Machine-learning estimates, not calculations

compound, method, remark, separation work [J/m2]
Co₂Si (101) on top of GeSb₂Te₄ (0001), estimated r²SCAN+rVV10, this method failed a lab check: work of separation, 1.69